Estimates from a network trained on simulations for possibly hypothetical materials (not simulated directly):

crystal & symmetry & method & electrical resistivity times electron mean free path (ρ·λ) for transport along the best axis [×10⁻¹⁶ Ω m²] \\
\hline
SrRu2AsP & P4/mmm, no. 123 & ML-r²SCAN & 20.5 \\